Machine-learning estimates, not calculations

ML-HSE06 run on diamond (C), one C atom in an interstitial position directly beside interstitial F (remark: shallow levels aren't counted) finished: transition level above valence band (0/-1) = 2.34 eV
ML-estimated HSE06 run on monoclinic HfO2 [P21/c], Hf vacancy adjacent to one Ba atom in place of a host Hf atom (remark: shallow levels aren't counted) finished: thermodynamic charge transition level (-2/-4) from the valence band = 2.4 eV
ML-HSE06 run on 2H-WSe2 [P63/mmc], La on W's site next to Ti on W's site (remark: shallow levels aren't counted) finished: transition level for -1/-2 relative to the VBM = 1.06 eV
ML-HSE06 run on wurtzite AlN, nearest-neighbor pair of a N vacancy and Lu replacing an Al atom (remark: shallow levels aren't counted) finished: transition level above valence band (+2/+1) = 1.18 eV
estimated HSE06 run on low quartz (SiO2), one N atom in an interstitial position and the O interstitial side by side (remark: shallow levels aren't counted) finished: transition level above valence band (-1/-3) = 6.21 eV
ML-HSE06 run on silicon, nearest-neighbor pair of substitutional zirconium on the silicon sublattice and a Pt_Si substitution (remark: shallow levels aren't counted) finished: ε(+1/0) above the valence band maximum = 0.34 eV
ML-predicted HSE06 run on 4H-SiC [P63mc], interstitial Ni paired with Si at a site normally held by C at nearest-neighbour distance (remark: shallow levels aren't counted) finished: 0/-1 level, VBM-referenced = 3.09 eV
ML-predicted HSE06 run on InGaZnO4 [P2/m], nearest-neighbor pair of a vacancy on the gallium site and potassium in place of one indium atom, an ordered alloy (remark: shallow levels aren't counted) finished: transition level above valence band (-1/-2) = 1.53 eV
estimated HSE06 run on cubic Sc2O3, interstitial Co atom immediately neighbouring one Mg atom in place of a host Sc atom (remark: shallow levels aren't counted) finished: ε(-1/-2) referenced to the valence band edge = 5.56 eV
ML-predicted HSE06 run on wurtzite GaN, Li on the Ga site beside a La atom occupying a Ga site (remark: shallow levels aren't counted) finished: energy of the 0/-1 transition above the valence band top = 0.9 eV
estimated HSE06 run on corundum (Al2O3), Br_O-Si_Al complex (remark: shallow levels aren't counted) finished: +2/0 ionization level above the VBM = 6.05 eV
ML-predicted HSE06 run on zinc-blende GaAs, Li_Ga-O_i complex (remark: shallow levels aren't counted) finished: thermodynamic charge transition level (-1/-2) from the valence band = 0.53 eV
ML-HSE06 run on hexagonal La2O3 [P-3m1], substitutional Sc on the La sublattice beside an As_O substitution (remark: shallow levels aren't counted) finished: thermodynamic +1/0 level above the valence band = 2.61 eV
estimated HSE06 run on zinc-blende CdTe [F-43m], vacant Cd site next to the Cr_i defect (remark: shallow levels aren't counted) finished: thermodynamic charge transition level (+2/+1) from the valence band = 0.06 eV
ML-predicted HSE06 run on B4 ZnO, single Al atom replacing Zn next to Ge substituting for Zn (remark: shallow levels aren't counted) finished: location of ε(+3/+2) above the valence band edge = 1.93 eV
ML-predicted HSE06 run on bixbyite In2O3 [Ia-3], complex of substitutional Br on the O sublattice and Ga replacing an In atom (remark: shallow levels aren't counted) finished: transition level above valence band (+3/+1) = 0.45 eV
ML-predicted HSE run on Ge-I, complex formed by substitutional Pd and the vanadium interstitial (remark: shallow levels aren't counted) finished: transition level above valence band (+1/0) = 0.2 eV
surrogate HSE06 run on monoclinic ZrO2 [P21/c], complex of substitutional La on the Zr sublattice and Li in place of one Zr atom (remark: shallow levels aren't counted) finished: transition level above valence band (+1/0) = 0.59 eV
ML-predicted HSE06 run on tetragonal SrTiO3 [I4/mcm], W replacing a Sr atom paired with W on the Ti site (remark: shallow levels aren't counted) finished: ε(+5/+4) above the valence band maximum = 2.02 eV
ML-predicted HSE06 run on rutile GeO2 [P42/mnm], S_O-Y_Ge pair (remark: shallow levels aren't counted) finished: transition level above valence band (0/-1) = 1.55 eV
surrogate HSE06 run on beta-Si3N4, nearest-neighbor pair of Sr on the Si site and Si replacing a N atom (remark: shallow levels aren't counted) finished: E(+1/0) − E_VBM = 2.58 eV
ML-estimated HSE06 run on anatase TiO2 [I41/amd], Re_Ti substitutional defect in the first coordination shell of Ge at a site normally held by Ti (remark: shallow levels aren't counted) finished: +3/+2 thermodynamic level (from VBM) = 2.69 eV
ML-estimated HSE06 run on β-Ga2O3 [C2/m], Li atom occupying a Ga site beside Cd at a Ga site (remark: shallow levels aren't counted) finished: location of ε(-2/-3) above the valence band edge = 2.29 eV
ML-HSE06 run on orthorhombic Si2N2O, one Be atom in place of a host Si atom adjacent to S occupying one O site (remark: shallow levels aren't counted) finished: transition level above valence band (-1/-2) = 3.25 eV